We used a machine-learned model to estimate what the named method would give for every value below; these are not calculations or measurements. Some random noise has been added.

The ML-predicted HSE06 number for the total cluster binding energy of a dopant-vacancy complex of composition N3CV in diamond-cubic Ge (remark: all defects neutral) is 5.8 eV.
We consider Sb on Si's site next to interstitial Cu in zinc-blende SiGe (F-43m, an ordered alloy), for which the ML-predicted HSE06 binding energy E<sub>b</sub> (energy released on pairing) for neutral pair from neutral constituents is 0.25 eV.
For the CuPd(110)-on-rutile-structured RuO2(100) interface carrying an amount of sulfur equivalent to 0.44 ML (remark: not checked against measurements), the relaxed adhesion energy (work per area to split the interface, minimized over which surface keeps the impurity) at the ML-predicted r²SCAN level of theory is about 0.46 J/m².
The ML-predicted HSE06 value of the E$_{bind}$ (neutral pair from neutral constituents, isolated defects minus complex) for the Ag–vacancy complex ($\mathrm{Ag_{Si}}$–$\mathrm{V_{Si}}$) in Si-I is 2.5 eV.
Here the trapping energy (energy released when the neutral cluster binds one more neutral interstitial) for hydrogen at an interstitial site trapped by a vacant site bordered by four Mg in substitutional positions in Si is given by ML-predicted HSE06 as 2.6 eV.
Note on the Co(0001)/CrB-structured VB(111) stack with 14.3 atoms/nm² of hydrogen between the layers (remark: not checked against measurements): interfacial work of separation with ML-predicted r²SCAN is 3.1 J/m².
Going by ML-predicted HSE06, the binding energy of the complex (positive = bound) for neutral defects for Ta on Ge's site next to interstitial N in diamond-cubic Ge (Fd-3m) should be 2.8 eV.
Here the E$_b$ (neutral pair from neutral constituents, positive = bound) for the V$_{\mathrm{Ge}}$-Ta$_{\mathrm{Ge}}$ complex in tetragonal germania is given by ML-predicted HSE06 as 3.5 eV.
Within the ML-predicted HSE06 approximation, the complex binding energy (isolated defects minus complex) for neutral pair from neutral constituents for Sn on Sr's site next to interstitial Mo in tetragonal SrTiO3 (I4/mcm) takes the value about 2.6 eV.
Based on ML-predicted r²SCAN, the impurity-modified work of separation for the Ir(001)/lithium niobate-structured LiTaO3(10-10) stack with 0.30 ML of chlorine between the layers (remark: not checked against measurements) is estimated at 0.1 J/m².
The short answer is that the ML-predicted HSE06 pair binding energy (> 0 is attractive) for neutral defects for interstitial Al next to interstitial Cr in wurtzite GaN (P63mc) is 0.7 eV.
